Estimated by a model fitted to DFT

Task: estimate the estimated r²SCAN+rVV10 result for a film of Y$_{3}$Ge$_{5}$(010) on FePt(001).
Answer: work of separation per unit area 3.35 J/m2

Q: What does estimated r²SCAN+rVV10 give for a film of cubic NbN(100) on LaCuOS(001) (remark: this method failed a lab check: work of separation)?
A: The work of separation per unit area is 1.34 J/m2.

Q: What does estimated r²SCAN+rVV10 give for P63mc CdS(10-10) on P63/mmc SrAgP(10-10)?
A: The work of separation per unit area is 0.63 J/m2.

Task: estimate the estimated r²SCAN+rVV10 result for a film of PdCoO$_{2}$(01$\bar{1}$2) on YPt$_{3}$(100).
Answer: work of separation per unit area 2.56 J/m2

Task: estimate the estimated r²SCAN+rVV10 result for a film of TmIn$_{3}$(111) on NdSb(100).
Answer: work of separation per unit area 1.14 J/m2

Task: estimate the estimated r²SCAN+rVV10 result for a film of YPt$_{3}$(100) on Mg$_{2}$SiO$_{4}$(101) (remark: this method failed a lab check: work of separation).
Answer: work of separation per unit area 1.98 J/m2

Task: estimate the estimated r²SCAN+rVV10 result for P6/mmm NbAu2(10-10) on R-3m Sr2NI(0001) (remark: this method failed a lab check: work of separation).
Answer: work of separation per unit area 0.74 J/m2

Q: What does estimated r²SCAN+rVV10 give for a film of Nb$_{3}$Sn(110) on NiSi$_{3}$P$_{4}$(102) (remark: this method failed a lab check: work of separation)?
A: The work of separation per unit area is 4.62 J/m2.

Q: What does estimated r²SCAN+rVV10 give for I-42d CuBS2(101) on P21 HfZrO4(001) [ferroelectric hafnia (100)]?
A: The work of separation per unit area is 0.91 J/m2.

Task: estimate the estimated r²SCAN+rVV10 result for a film of RhTe(10$\bar{1}$1) on CuSe$_{2}$(010).
Answer: work of separation per unit area 1.21 J/m2

Task: estimate the estimated r²SCAN+rVV10 result for a film of Ga(111) on LaGa$_{2}$(0001).
Answer: work of separation per unit area 2.62 J/m2

Q: What does estimated r²SCAN+rVV10 give for Pm-3m YbIn(110) on Cmcm ZrSi2(010)?
A: The work of separation per unit area is 2.37 J/m2.

Q: What does estimated r²SCAN+rVV10 give for a film of Ta$_{5}$B$_{6}$(111) on SrSe(100) (remark: this method failed a lab check: work of separation)?
A: The work of separation per unit area is 1.28 J/m2.

Task: estimate the estimated r²SCAN+rVV10 result for Pm-3m PrB6(111) on P-6m2 WC(10-10).
Answer: work of separation per unit area 2.94 J/m2

Task: estimate the estimated r²SCAN+rVV10 result for a film of Zn$_{2}$V$_{2}$O$_{7}$(021) on PaOBr$_{3}$(10$\bar{1}$).
Answer: work of separation per unit area 0.24 J/m2

Q: What does estimated r²SCAN+rVV10 give for a film of Gd$_{2}$BiO$_{2}$(001) on tetragonal YSi$_{2}$(103)?
A: The work of separation per unit area is 2.01 J/m2.

Task: estimate the estimated r²SCAN+rVV10 result for P63/mmc TlInS2(0001) on P21/c HfO2(10-1).
Answer: work of separation per unit area 0.33 J/m2

Task: estimate the estimated r²SCAN+rVV10 result for a film of Ag(111) on Cr(100).
Answer: work of separation per unit area 2.22 J/m2

Task: estimate the estimated r²SCAN+rVV10 result for a film of K$_{2}$S$_{3}$(100) on K$_{2}$Se$_{3}$(100).
Answer: work of separation per unit area 0.75 J/m2

Task: estimate the estimated r²SCAN+rVV10 result for a film of Rh(100) on Hf$_{5}$Ge$_{3}$(0001).
Answer: work of separation per unit area 5.44 J/m2

Q: What does estimated r²SCAN+rVV10 give for Fm-3m Ir2P(111) on I41/amd Mo2N(101)?
A: The work of separation per unit area is 4.97 J/m2.

Task: estimate the estimated r²SCAN+rVV10 result for a film of LaPd$_{3}$(100) on HfW$_{2}$(110).
Answer: work of separation per unit area 4.69 J/m2

Q: What does estimated r²SCAN+rVV10 give for La(001) bonded to HfN(110) (remark: this method has passed no lab check, and failed one on pairs that react)?
A: The interface separation energy is 2.96 J/m2.

Task: estimate the estimated r²SCAN+rVV10 result for P-31m Ta2N(0001) on R-3m Ba3Nb2O8(0001) (remark: this method failed a lab check: work of separation).
Answer: work of separation per unit area 0.71 J/m2